At the ML-r2SCAN meta-GGA level, the Fe_Ni–Ni_Fe double antisite in CoFeGe8Ni6 [Pm, No. 6] (charge: 0) shows a ΔE for site exchange of a nearby atom pair of 0.08 eV. At the ML-r2SCAN meta-GGA level, Hf and O on each other's sites in HfO2 [Cmcm] (charge: 0) shows a ΔE for site exchange of a nearby atom pair of 11.11 eV. At the ML-r2SCAN meta-GGA level, Sr and Si on each other's sites in SiZn2Sr20 [Fd-3m] (charge: 0) shows a ΔE for site exchange of a nearby atom pair of 1.98 eV. According to ML-r2SCAN meta-GGA, the Al_Sr–Sr_Al double antisite in Al6O14Sr5 [Cmc2_1, No. 36] (charge: 0) has a ΔE for site exchange of a nearby atom pair of 3.48 eV. At the ML-r2SCAN meta-GGA level, Au and Ba on each other's sites in Ba3Ra2Au10F40 [Cm] (charge: 0) shows a ΔE for site exchange of a nearby atom pair of 2.99 eV. According to ML-r2SCAN meta-GGA, the Si_Pb–Pb_Si double antisite in O8PbSi3 [Immm, No. 71] (charge: 0) has a ΔE for site exchange of a nearby atom pair of 1.92 eV. According to ML-r2SCAN meta-GGA, the Al_Mo–Mo_Al double antisite in AlMoPdRh [P4mm, No. 99] (charge: 0) has a ΔE for site exchange of a nearby atom pair of 0.71 eV. According to ML-r2SCAN meta-GGA, the Fe_Cr–Cr_Fe double antisite in Cr2FeTe4 [Fd-3m, No. 227] (charge: 0) has a ΔE for site exchange of a nearby atom pair of 0.92 eV. At the ML-r2SCAN meta-GGA level, O and Nb on each other's sites in Bi3TiNbO9 [I4mm] (charge: 0) shows a ΔE for site exchange of a nearby atom pair of 7.96 eV. At the ML-r2SCAN meta-GGA level, Ca and Zr on each other's sites in CaZrO3 [I4/mcm] (charge: 0) shows a ΔE for site exchange of a nearby atom pair of 1.77 eV. At the ML-r2SCAN meta-GGA level, the Ag_Mn–Mn_Ag double antisite in AgEr6Mn2 [Immm, No. 71] (charge: 0) shows a ΔE for site exchange of a nearby atom pair of 0.06 eV. At the ML-r2SCAN meta-GGA level, the Mn_Ta–Ta_Mn double antisite in Ho2MnP4Rh4Ta [Pm, No. 6] (charge: 0) shows a ΔE for site exchange of a nearby atom pair of 0.74 eV. At the ML-r2SCAN meta-GGA level, the Mo_B–B_Mo double antisite in B3Mo3Pt [Cmcm, No. 63] (charge: 0) shows a ΔE for site exchange of a nearby atom pair of 4.02 eV. According to ML-r2SCAN meta-GGA, the Mn_P–P_Mn double antisite in Cr4MnO19P2Sr7 [P2_1/c, No. 14] (charge: 0) has a ΔE for site exchange of a nearby atom pair of 2.51 eV. At the ML-r2SCAN meta-GGA level, Co and Pd on each other's sites in CoPd [P4/mmm] (charge: 0) shows a ΔE for site exchange of a nearby atom pair of 0.29 eV. According to ML-r2SCAN meta-GGA, the Mg_Sb–Sb_Mg double antisite in Ir3Mg2Sb [P-3m1, No. 164] (charge: 0) has a ΔE for site exchange of a nearby atom pair of 0.61 eV.